Surrogate-model predictions

Fm-3m Rb2O(110) on Aea2 Si2CN4(100) was studied in surrogate r²SCAN+rVV10, where its work of separation per unit area equals 1.55 J/m^2. Within surrogate r²SCAN+rVV10, P6/mmm CoSn(20-21) on P-3m1 SrZn2As2(10-11) (remark: this method failed a lab check: work of separation) is found to have a work of separation per unit area of 1.08 J/m^2.